manganese (Mn) [P4132], dilute solid solution of yttrium by ML-DFT-r2SCAN → solution enthalpy referenced to the pure solute element 0.99 eV